Estimated by a model fitted to DFT

| Formula | Functional | Remark | W_sep [J m⁻²] |
|---|---|---|---|
| Pmmn CrSBr(001) on Fm-3m SrTe(100) | surrogate r2SCAN+rVV10 | - | 0.27 |
| Fm-3m ThP (100)/Fd-3m YRh2 (100) junction | surrogate r2SCAN+rVV10 | - | 2.66 |
| film of Na (110) on ζ-Fe2N-type W2C (101) | surrogate r2SCAN+rVV10 | this method has passed no lab check, and failed one on pairs that react | 1.42 |
| Pmmn Cu3Sn (001)/I4/mmm Ba2ZrO4 (001) junction | surrogate r2SCAN+rVV10 | this method failed a lab check: work of separation | 0.97 |